Machine-learning estimates, not calculations

* interface between Pb(111) and orthorhombic perovskite-structured CaSnO3(001): ML-estimated r2SCAN+rVV10 (remark: this method failed a lab check: a work of adhesion's change between two substrates) W_sep 0.82 J m-2
* P63/mmc Be(0001) on Pm-3m Ca3SnO(110): ML-estimated r2SCAN+rVV10 (remark: this method failed a lab check: work of separation) W_sep 1.25 J m-2
* Nb2B3(010) with a Ni5Ge3(100) overlayer: ML-estimated r2SCAN+rVV10 W_sep 4.7 J m-2
* Rb2Te(111) with a NiSb2(010) overlayer: ML-estimated r2SCAN+rVV10 (remark: this method failed a lab check: work of separation) W_sep 0.4 J m-2
* KErS2(10-14) with a BaTi2O5(10-1) overlayer: ML-estimated r2SCAN+rVV10 W_sep 1.15 J m-2
* interface between Ir(001) and Si-terminated A15-structured Mo3Si(110): ML-estimated r2SCAN+rVV10 (remark: this method has passed no lab check, and failed one on pairs that react) W_sep 5.15 J m-2
* TiSi(001) with a TmAu(110) overlayer: ML-estimated r2SCAN+rVV10 W_sep 2.43 J m-2
* interface between Ni(001) and δ-MoN-structured MoN(10−11): ML-estimated r2SCAN+rVV10 (remark: this method has passed no lab check, and failed one on pairs that react) W_sep 3.77 J m-2
* Rb2S3(110) with an AsS2(100) overlayer: ML-estimated r2SCAN+rVV10 W_sep 0.36 J m-2
* LiZnP(110) with an AgInS2(110) overlayer: ML-estimated r2SCAN+rVV10 W_sep 1.37 J m-2
* ferroelectric orthorhombic ZrO2(110) with an Au(110) overlayer: ML-estimated r2SCAN+rVV10 (remark: this method failed a lab check: work of separation) W_sep 1.11 J m-2
* Ta3Al2C(100) with a Mo3Ge(100) overlayer: ML-estimated r2SCAN+rVV10 W_sep 4.97 J m-2
* HgIn(11-20) with an AuSn4(010) overlayer: ML-estimated r2SCAN+rVV10 W_sep 0.95 J m-2
* P63/mmc MnAs(10-10) on Fm-3m Ir(110): ML-estimated r2SCAN+rVV10 W_sep 3.78 J m-2
* Fm-3m Ca(110) on Pm-3m TiRu(111): ML-estimated r2SCAN+rVV10 W_sep 2.71 J m-2
* CaMg2Bi2(10-11) with a hexagonal GaN(10-10) overlayer: ML-estimated r2SCAN+rVV10 W_sep 0.94 J m-2